Approximate values from a learned model.

Calculations on La₀.₆₃Al₀.₂Mg₀.₁₇O₁.₄₁₅ glass with an ML model of a learned potential yield a mass density ρm of 5.24 g cm⁻³.
Calculations on CsRb5H6 (C2/m) with ML-r2SCAN+rVV10 yield a me* of 0.51 m0.